ML-r²SCAN gives amorphous Al53Fe47 oxide (remark: a learned potential made the glass) a static relative permittivity ε_r of 11.5.

ML-r2SCAN+rVV10 with HSE06 band edges gives P63/mcm Y5Si3(10-10) on Fd-3m ZnAl2S4(111) (remark: this method failed a lab check) a barrier height Φ_Bn of 0.51 eV.

ML-r2SCAN+rVV10 with HSE06 band edges predicts that an AlInAs₂(100) [zincblende (110)]/Bi₂Te₂Se(0001) heterostructure has a valence-band edge of AlInAs₂ above that of Bi₂Te₂Se of 0.32 eV.

an ML model of the study of adsorption in HSE06 (starting from r2SCAN+rVV10's structures) gives the (101) surface of RbHg2Br5 (I4/mcm) an E_ads of CO (HSE06) of -0.06 eV.

ML-r2SCAN with HSE06 band edges predicts that an O substitutional on N (ON) in triclinic Sr₂CrN₃ (No. 2) (remark: further charges may be stable) has a (0/+1) charge transition level above the VBM of 1.17 eV.

ML-r2SCAN+rVV10 predicts that a stack of two CdTe₂ monolayers (remark: this method failed a lab check) has a separation work of 0.372 J/m^2.

ML-HSE06 + spin-orbit coupling predicts that AlSb/Zn0.5625Mg0.4375Se0.8125Te0.1875 on GaSb(001) (remark: this method failed a lab check) has a conduction-band edge of Zn₀.₅₆₂₅Mg₀.₄₃₇₅Se₀.₈₁₂₅Te₀.₁₈₇₅ above that of AlSb of -0.57 eV.

ML-HSE gives antisite W on the Zn sublattice (WZn) in cation-ordered wurtzite Zn₃WN₄ (remark: further charges may be stable) a (0/+1) charge transition level above the VBM of 2.69 eV.

ML-r2SCAN with HSE06's shift gives glassy zirconium-tellurium-selenium (33 at.% Zr, 23 at.% Te and 44 at.% Se) (remark: a learned potential made the glass; this method failed a lab check) an estimated Tauc optical gap of 1.51 eV.

ML-r2SCAN+rVV10 gives I4/mmm TaNi2(112) on I4/m Ba2CaWO6(112) (remark: this method failed a lab check) an interface separation energy of 2.36 J/m^2.

ML-r²SCAN predicts that monoclinic CaNiN₃ (No. 12) (remark: without LO-TO splitting) has a highest Γ-point phonon frequency of 2033 cm⁻¹.

ML-r²SCAN predicts that Cd₃Pd on top of amorphous SiO₂ (remark: a learned potential made the glass) has an unrelaxed interfacial separation energy per unit area of 0.13 J/m^2.

ML-r2SCAN+rVV10 predicts that RbAgNpS3 (Cmcm) has an electron band mass of 4.8 m_e.

ML-r²SCAN predicts that monoclinic FeRuP₂ (No. 11) has a shear modulus μ of 119 GPa.

ML-r2SCAN+rVV10 predicts that a (100) slab of orthorhombic Ge₄S (No. 63) has a surface energy of 0.82 J/m^2.

ML-r²SCAN gives Y4CaNb (P4/mmm) a bare plasma frequency ω_pl of 2.30 eV.

ML-r²SCAN predicts that tetragonal FeCo₄Pt₂Si (No. 123) has a shear modulus μ of 80 GPa.

ML-r2SCAN+rVV10 with HSE06 band edges gives LiF(110) covered by In(101) a barrier height Φ_Bn of 5.70 eV.

ML-r2SCAN+rVV10, quasi-harmonic to first order gives Dy4FeSi4NiBi4 (Cm) an average linear CTE at room temperature (r2SCAN) of 11.3 10⁻⁶/K.

ML-r²SCAN predicts that tetragonal LaScNi₂ (No. 123) has a bare plasma frequency ω_pl of 5.16 eV.

an ML model of a learned potential predicts that glassy gallium-silicon-tellurium (12 at.% Ga, 12 at.% Si and 76 at.% Te) has a mass density of 5.04 g cm⁻³.

ML-r2SCAN with HSE06 band edges gives a Ge substitutional on As (GeAs) in CdSb-type zinc monoarsenide (growth conditions most conducive to defect formation) (remark: further charges may be stable) a defect formation energy with E_F halfway between the VBM and CBM of 0.53 eV.

ML-r²SCAN predicts that a dilute Ga solute in W (Pm-3n) has a solution energy referenced to the solute's elemental chemical potential of 0.50 eV.

ML-RPBE gives a (102) slab of tetragonal WIrAl₂ (No. 123) a N adsorption energy (RPBE) of -1.33 eV.

ML-r2SCAN+rVV10 with HSE06 band edges predicts that a WS₂(0001)/SnTe(110) heterostructure has a valence-band edge of WS₂ above that of SnTe of -1.03 eV.

ML-r²SCAN gives monoclinic Cs₄Hg₃Zn₃Ge₂S₁₂ (No. 5) an average LTC at room temperature excluding isotope scattering, from r2SCAN Boltzmann transport calculations of 0.45 W m⁻¹ K⁻¹.

an ML model of the study of adsorption in HSE06+D4 (starting from r2SCAN's structures) gives a (110) slab of cubic Mo₃Mn (No. 225) an energy of adsorption of CO from the D4-corrected HSE06 hybrid functional of -2.33 eV.

ML-r²SCAN gives hexagonal Mg₆NiAs₂ (No. 189) a bare plasma frequency ω_pl of 3.70 eV.

ML-HSE06 + spin-orbit coupling predicts that the Zn₀.₅Cd₀.₅Se₀.₅Te₀.₅/MgSe₀.₆₂₅Te₀.₃₇₅ interface, (001) orientation, at the in-plane lattice constant of CdSe₀.₁₈₇₅Te₀.₈₁₂₅ (remark: this method failed a lab check) has a valence-band edge of Zn₀.₅Cd₀.₅Se₀.₅Te₀.₅ above that of MgSe₀.₆₂₅Te₀.₃₇₅ of 0.66 eV.

ML-r2SCAN+rVV10 with HSE06 band edges predicts that an AlGaAs₂(100) [zincblende (110)]/HgCdTe₂(100) [zincblende (110)] heterostructure, coincidence cell 2 has a valence-band edge of AlGaAs₂ above that of HgCdTe₂ of -0.06 eV.

ML-r2SCAN+rVV10 with HSE06 band edges gives an Y₂Si₂O₇(110)/SrTiO₃(110) heterostructure, coincidence cell 3 a valence-band edge of Y₂Si₂O₇ above that of SrTiO₃ of -0.62 eV.

an ML model of a learned potential predicts that glassy La₂₄.₃Sr₁₆.₉Sc₂.₂O₅₆.₆ has a mass density of 5.06 g cm⁻³.